Machine-learning estimates, not calculations

compound & space group & case & theory & result \\
\hline
β-Ga2O3 & - & interstitial Cr next to interstitial Li & ML-estimated HSE06 & energy released by the reaction Cr_i(0) + Li_i(+1) → Cr_i–Li_i(+1) 0.3 eV \\
anatase TiO2 & - & interstitial F next to interstitial N & ML-estimated HSE06 & reaction energy gain for F_i(-1) + N_i(-1) → F_i–N_i(-2) 0.27 eV \\
bulk 2H-MoS2 & - & Ti at a site normally held by Mo and W on the Mo sublattice side by side & ML-estimated HSE06 & binding energy of the complex formed via Ti_Mo(-1) + W_Mo(0) → Ti_Mo–W_Mo(-1) -0.1 eV \\
α-quartz SiO2 & P3221 & Re substituting for Si beside Mg in place of one Si atom & ML-predicted HSE06 & neutral complex dissociation energy 4.91 eV \\
litharge-type SnO & - & nearest-neighbor pair of a vacant Sn site and B replacing a Sn atom & ML-predicted HSE06 & energy gain upon B_Sn(+1) + v_Sn(-2) → B_Sn–v_Sn(-1) 1.05 eV \\
4H-SiC & - & nearest-neighbour configuration of Ge on the C sublattice and an interstitial Be atom & ML-estimated HSE06 & binding energy (positive if they attract) (between neutral defects) 0.31 eV \\
HfO2 & Pca21 & W replacing a Hf atom beside C replacing an O atom & ML-predicted HSE06 & binding energy (positive if they attract) (C_O(-2) + W_Hf(-2) → C_O–W_Hf(-4)) 0.16 eV \\
cubic BAs & F-43m & nearest-neighbor pair of Sc at a B site and substitutional C on the As sublattice & surrogate HSE06 & binding energy (positive if they attract) (C_As(-1) + Sc_B(0) + h⁺ → C_As–Sc_B(0)) 0.93 eV \\